Machine-learning estimates for possibly hypothetical materials (not calculations)

Q: What does ML-r²SCAN give for KGeSiP3 (Cm) (remark: without LO-TO splitting)?
A: The highest phonon wavenumber at q = 0 (without LO–TO splitting) is 518 cm-1.

Task: estimate the ML model of a dielectric-dependent hybrid with spin–orbit coupling result for β-Al1.25In0.25Ga0.5O3/β-Al0.25Ga1.75O3 on β-Al0.25Ga1.75O3(001) (remark: this method failed a lab check).
Answer: valence band offset ΔEv (positive if lower in the second layer) -0.20 eV